ML estimates for possibly hypothetical materials (not calculations)

La3AgGeSe7 in P63 was studied in ML-r2SCAN and r2SCAN+rVV10, where its optical polarizability equals 52.3 Å³ per formula unit.
BaNi2Sb2Ru2Pt2 in P-6m2 was studied in ML-DFT (r2SCAN), where its volume-specific absorption cross-section σ_abs/V of a small sphere in H₂O (700–1350 nm) equals 4.74 μm²/μm³.
Within ML-r2SCAN + SOC, As4O7Se in P-1 is found to have an Eg (r2SCAN+SOC) of 3.55 eV.
Within ML-DFT (r2SCAN), Ca2Ni2Al in Immm is found to have a volume-specific absorption cross-section σ_abs/V of a small sphere in H₂O (700–1350 nm) of 6.19 μm²/μm³.
K3PuSi2O7 in Cmcm was studied in ML-r2SCAN+U, where its energy of the next same-spin conduction band above the lowest conduction band equals 0.04 eV.
LuSc2Ge3 in Cmcm was studied in ML-DFT (r2SCAN), where its Poisson coefficient equals 0.244.
Within ML-DFT (r2SCAN), Si3N4 in I-43d (at 300 K) is found to have a κ_lat of 170 W/mK.
GaInCdTe2Se2 in C2 was studied in ML-r2SCAN+rVV10, where its C33 equals 50 GPa.
Ni5Si2 in C2/m was studied in ML-r2SCAN+rVV10, where its E(lowest non-FM order) − E(FM) equals 0 meV per magnetic atom.
Rb2PoGeSb2Pb in P-42m was studied in ML-r2SCAN+rVV10 and r2SCAN, where its band strength A of the most intense IR absorption equals 217 km/mol.
Within ML-DFT (r2SCAN), a (001)-oriented PbSnNa2O5 surface in P4/nmm (from the bulk band edges) is found to have a conduction band minimum below the vacuum level of 3.68 eV.
Within ML-DFT (r2SCAN), KHg2(BO3)F2 in R32 is found to have a maximum thickness-mode electromechanical coupling coefficient k_t² of 0.06 %.
SnNi2Ho6 in Immm was studied in ML-DFT (r2SCAN), where its resistivity–mean free path product along the worst axis equals 42.1 ×10⁻¹⁶ Ω m².
Within ML-GW (G₀W₀@r2SCAN), Cs2O in Fm-3m is found to have a predicted minimum direct energy gap of 3.12 eV.
Sulfur on the rubidium site in Ta3Ba3Rb3S8O4 in P1 (in the growth that favours it most) was studied in ML-r2SCAN with HSE06 band edges (remark: further charges may be stable), where its defect formation energy at the valence band maximum (q = +2) equals 0.40 eV.
K2AsC2 in Fmmm was studied in ML-r2SCAN+rVV10 shifted to the HSE06 gap, where its real part of the refractive index for E ∥ c at 589 nm equals 2.24.